# Values estimated by a neural network for materials that may not exist

* Ca4Al7GaCu8 in P4mm: ML-r²SCAN plasma energy 5.70 eV
* Ti$_{2}$Mn$_{2}$Cu intermetallic in Cmmm, no. 65: ML-r²SCAN plasma energy 3.76 eV